A fitted model's guesses for possibly hypothetical materials (not simulated directly).

ML-r²SCAN gives Ni₅PtAl₂(201) [Pbam] a surface energy of 2.07 J/m².

ML-r²SCAN+rVV10 predicts that Cs₃TlCl₄(310) [Im-3m] has a surface energy of 0.25 J/m².

ML-r²SCAN gives TiZn₄W(10-11) [P-6m2] a surface energy of 1.84 J/m².

ML-r²SCAN+rVV10 gives Li₄AlGe₅B₃Ir₁₅(12-1) [P-1] a surface energy of 2.21 J/m².

ML-r²SCAN+rVV10 gives Sn₃Bi₈(010) [P-1] a surface energy of 0.42 J/m².

ML-r²SCAN+rVV10 gives Sc₃Bi₂Sb₆AsSe₁₈(011) [Immm] a surface energy of 0.32 J/m².

ML-r²SCAN+rVV10 predicts that PaZr₂(10-13) [P6/mmm] has a surface energy of 2.06 J/m².

ML-r²SCAN+rVV10 gives PdGe(210) [Pnma] a surface energy of 1.34 J/m².

ML-r²SCAN predicts that CaBe₂Se₃(021) [Cc] has a surface energy of 0.44 J/m².

ML-r²SCAN predicts that KSc₂CuS₄(100) [Cmc2₁] has a surface energy of 0.63 J/m².

ML-r²SCAN predicts that Ag₁₃Ga₅(001) [Pm] has a surface energy of 0.86 J/m².

ML-r²SCAN predicts that Sr₂CaAlO₄H(110) [Ima2] has a surface energy of 1.05 J/m².